Machine-learning estimates, not calculations

Q: What does ML-predicted r²SCAN+rVV10 give for rock salt-type scandium nitride (001) with a rhodium (111) overlayer (remark: this method failed its lab check)?
A: The work of separation is 2.46 J/m².

Task: estimate the ML-predicted r²SCAN+rVV10 result for cubic mercuric fluoride (111)/hexagonal molybdenum ditelluride (0001).
Answer: work of separation 0.54 J/m²